* Bi2Ir in #14: ML-r²SCAN Fermi-level density of states 0.066 per eV per atom
* CrAlCoBSe6 in #143: ML-r2SCAN+rVV10 volume magnetization μ0M 0.165 T